Estimates for ideal, clean interfaces

NbAs (001) (I4_1md)/Nb5Si3 (110) (I4/mcm); estimated r2SCAN+rVV10; work of separation: 5.1 J/m²
V2C (111) (Pbcn)/Ni2In3 (10-10) (P-3m1); estimated r2SCAN+rVV10; work of separation: 3.2 J/m²
YSi2 (001) (I4_1/amd)/Os (0001) (P6_3/mmc); estimated r2SCAN+rVV10; work of separation: 4.1 J/m²
CoAl (110) (Pm-3m)/Nb3Al2C (110) (P4_132); estimated r2SCAN+rVV10; work of separation: 3.5 J/m²
P4/nmm HfSiS(001) on P42/n Zr3Ge(100); estimated r2SCAN+rVV10; work of separation: 1.8 J/m²
VFeSb (100) (F-43m)/CaS (100) (Fm-3m); estimated r2SCAN+rVV10; work of separation: 1.3 J/m²
AgGaS2 (110) (I-42d)/Ag2O3 (010) (Fdd2); estimated r2SCAN+rVV10; work of separation: 2.1 J/m²
YSi2 (103) (I4_1/amd)/YPt2 (100) (Fd-3m); estimated r2SCAN+rVV10; work of separation: 2.9 J/m²
MgSiAs2 (001) (I-42d)/TiCoSb (100) (F-43m); estimated r2SCAN+rVV10; work of separation: 2.3 J/m²
CuAu3 (111) (Pm-3m)/Rb2P3 (001) (Fmmm); estimated r2SCAN+rVV10 (remark: this method failed a lab check: work of separation); work of separation: 0.6 J/m²
ZrSiS (001) (P4/nmm)/Al (100) (Fm-3m); estimated r2SCAN+rVV10; work of separation: 0.7 J/m²
I41/amd GdVO4(100) on P3121 BiPO4(10-10); estimated r2SCAN+rVV10; work of separation: 1.3 J/m²